Calculated results with some random noise added

GaN, complex of a C substitutional on N and a Li substitutional on Ga / approximate HSE06 hybrid DFT (remark: C_N–Li_Ga(+3) can rearrange into a lower defect; C_N–Li_Ga can rearrange into a lower defect; the host may rearrange around C_N(+3)) / binding energy Eb (C_N^{3+} + Li_Ga^{0} -> (C_N–Li_Ga)^{3+}, positive = bound) 5.85 eV